All values below are estimates from a machine-learned model of what the named method would give, not calculations or measurements. Some random noise has been added.

For the Nb_i defect placed at the TiRh$_{3}$-on-SiGe(110) interface (remark: an idealized interface), surrogate r2SCAN gives the dopant segregation energy (best interface site relative to the semiconductor interior, negative if the interface is preferred) as -1.91 eV.
With the surrogate r2SCAN functional, the segregation energy (minimum dopant energy over interface sites minus its energy within the semiconductor) for substitutional B at the Os/Si(111) interface (remark: an idealized interface) works out to about -0.6 eV.
The entry for a single Zn interstitial at the Hf$_{2}$Pd/Si(001) interface (remark: an idealized interface) records the surrogate r2SCAN dopant segregation energy as about -1.8 eV.
What does surrogate r2SCAN give for the interface segregation energy (referenced to the dopant inside the semiconductor, negative if the best interface site attracts it) of substitutional Al on the Ge site at the boundary between Ge(110) and a film of Ag (remark: an idealized interface)? about -0.1 eV.
The surrogate r2SCAN number for the interface segregation energy of the Ni$_{5}$Ga$_{3}$ (relaxed from COD 1523251)/Si(111) heterointerface hosting an interstitial Al atom (remark: an idealized interface) is about -2.8 eV.
The short answer is that the surrogate r2SCAN segregation energy per dopant atom for IrSi (MnP type) on SiGe(001) with an extra Ag atom between lattice sites at the interface (remark: an idealized interface) is -1.8 eV.
Within surrogate r2SCAN, the segregation energy for BaSi on Si(001) with Se at a site normally held by Si at the interface (remark: an idealized interface) comes to -3.3 eV.
The segregation energy (minimum dopant energy over interface sites minus its energy within the semiconductor) for Se occupying one Si site located at the SiGe(001)/La$_{0.9}$Ga$_{0.1}$O$_{1.5}$ boundary (remark: an idealized interface; a learned potential made the glass), according to surrogate r2SCAN, is -0.44 eV.
In surrogate r2SCAN, the best-site segregation energy (interface minus semiconductor interior) associated with the Al_Si substitutional defect placed at the Mg$_{0.8}$Al$_{0.2}$O$_{1.1}$-on-Si(001) interface (remark: an idealized interface; a learned potential made the glass) is -1.39 eV.
With the surrogate r2SCAN functional, the segregation energy (energy change on moving the dopant from inside the semiconductor to its most stable interface site) for interstitial Zn at the junction of LaSi and Ge(110) (remark: an idealized interface) works out to about -2.2 eV.
